Learned estimates of DFT results for possibly hypothetical materials (not simulated directly):

[ML-r²SCAN] Y3PtAg2 in P-3m1: plasma frequency ω_p = 4.37 eV
[ML-r²SCAN] Zr2Pd9Sn in P4/mmm: plasma frequency ω_p = 2.30 eV